Approximate values: calculated results with some random noise added.

What does approximate r2SCAN give for the (+/2+) defect level above the top of the valence band of H at an interstitial site next to a native O interstitial (Hᵢ–Oᵢ) in corundum (alumina)? 0.3 eV.
If approximate r2SCAN is used for F on O's site next to La on Hf's site in monoclinic HfO2 (P21/c), the resulting (0/+) defect level above the top of the valence band is about -0.02 eV.
System: substitutional Ti on the Al site next to substitutional Zr on the Al site (Ti_Al–Zr_Al) in alpha-alumina (R3̄c, #167); functional: approximate r2SCAN; (+/2+) defect level above the top of the valence band: about 3.3 eV.
Approximate PBE0 predicts the (2−/−) defect level above the top of the valence band for substitutional Sc on the Zr site next to an O vacancy (Sc_Zr–V_O) in baddeleyite (zirconia) (remark: at or just beyond a band edge in HSE06) to be 5.63 eV.
At the approximate HSE06 level, the (0/2+) defect level above the top of the valence band for Sb on a lattice site next to Sb on a lattice site (Sb_Ge–Sb_Ge) in germanium is 0.90 eV.
Here the (2−/0) defect level above the top of the valence band for substitutional Al on the Ga site next to a native O interstitial (Al_Ga–Oᵢ) in monoclinic gallium oxide is given by approximate PBE0 as about 3.46 eV.
